Properties predicted by machine learning for possibly hypothetical materials (not first-principles results).

According to ML-r2SCAN, Sr3Co2Fe2O5Se2 [P-62m] has a rigidity modulus of 42.8 GPa.
According to ML-r2SCAN, MgRhPt [Imma] has a rigidity modulus of 76 GPa.
At the ML-r2SCAN level, YCuP₂ [P4/nmm, No. 129] shows a rigidity modulus of 60 GPa.
At the ML-r2SCAN level, Ru₆Ag₅Zn₂In₂Si₃ [P4/mmm, No. 123] shows a rigidity modulus of 63 GPa.
At the ML-PBEsol level, Te₆Mo₄Tc₃Al [P6̄, No. 174] shows a rigidity modulus of 22.4 GPa.
At the ML-r2SCAN level, Y4Zr3Th4C8 [C2/m] shows a rigidity modulus of 59 GPa.
According to ML-r2SCAN, Y3Sc2Cu3 [Immm] has a rigidity modulus of 33.8 GPa.
At the ML-r2SCAN level, EuCu₅In [R3̄m, No. 166] shows a rigidity modulus of 38.5 GPa.